Estimates, from a fitted model

For each compound: ML-estimated band gap energy [eV]; ML-estimated volume modulus [gigapascals]; ML-estimated average atomic volume [Å³]
Na0.2Li3.8PbSe3 | 1.86, 33.6, 20.7
BaAg2GeSe0.08S3.92 | 2.03, 44.8, 23.6
LaErTm2S6 | 2.11, 78, 23.0
LiCo1.2Mn0.8O4 | 1.30, 115, 9.43
P0.92As0.08 | 0.46, 26.3, 20.2
Cd0.06In0.73Te0.27As0.94 | 0.72, 45.1, 27.8
Ba5SiNi2W2O15 | 3.26, 145, 13.05
FeIr2O4 | 1.59, 195, 11.43
GaAs0.6Sb0.4 | 0.80, 67, 24.9
CsPbI0.64Br2.36 | 2.28, 14.0, 40.2
NaTbO2 | 5.56, 95, 14.04
orthorhombic SrNiBr0.4Cl3.6 (Cmc2_1) | 3.27, 30.8, 24.1
Ba3V3O10Cl | 3.03, 49.6, 17.20
In3Te2S | 0.65, 34.7, 28.1
Cs5KBiCl9 | 3.74, 13.8, 36.8
Tl0.4Te1.6PtI6 | 1.15, 16.4, 37.9
ScAgS2 | 2.07, 69, 19.86
CoPS0.98Te0.02 | 0.42, 155, 13.56
Ge0.98V0.02Se | 1.12, 35.1, 23.0
Mg0.02Cd0.98Se | 1.83, 52, 28.0
Zn0.8Cd0.2WO4 | 3.74, 144, 11.53
Ca2Y2NiP2O11 | 4.48, 126, 11.82
Li3GaP2 | 2.23, 48.7, 16.35
CsNd7Ga4Te6S11 | 1.98, 47.6, 27.1